FeMnLuO6 (P42nm) by ML-r²SCAN+U => m*_h,∥c 2.54 m_e
Zr2Si (101) on an YMg (111) substrate by ML-r²SCAN+rVV10 => Φ(Zr2Si) − Φ(YMg) 0.38 eV
SrSiAs2 (C2/c) by ML-r²SCAN+rVV10 => cohesive energy per atom 4.02 eV per atom
Rh5Pt6Cu (Immm) by ML-r2SCAN meta-GGA => magnetic moment 0.254 μB/atom
Be3Ta4O12F2 (R-3m) by ML-r2SCAN meta-GGA => elastic constant C13 105 GPa
Zr3TiMoBeB9 (P3m1) by ML-r2SCAN meta-GGA => density of states at the Fermi energy 0.174 per eV per atom
NbAsO4 (P-1) by ML-r²SCAN shifted to the HSE06 gap => index of refraction n for 589 nm light 2.24
Zr3SnC2 MAX phase by ML-r2SCAN meta-GGA => elastic constant C13 88 GPa
CoSn (0001) on a cubic La (100) substrate by ML-r²SCAN+rVV10 => Φ(CoSn) − Φ(La) 1.95 eV
LiSbWO6 (P-421m) by ML-r2SCAN meta-GGA => total infrared absorption intensity 10323 km/mol
Zn3NiGe4P8 (C2) by ML-r2SCAN meta-GGA => net magnetization 0.003 T
N3NiC (Pm-3m) by ML-r2SCAN meta-GGA => imaginary permittivity ε″ at 633 nm 5.6
LaNi2IrFe (Imma) by ML-r2SCAN meta-GGA => elastic constant C33 227 GPa
AlVO4 (I-4) by ML-r2SCAN meta-GGA => m_h* (ab plane) 5.8 m_e
Mn4Be27Al3Co2 (P-4m2) by ML-r2SCAN meta-GGA (remark: probably metallic, and in good metals electrons carry most of the heat) => minimum lattice thermal conductivity κ_min 2.85 W/m·K
Y3Ag4Ge4 (Immm) by ML-r2SCAN meta-GGA => real part ε_1 of the complex permittivity for 633 nm light 9.2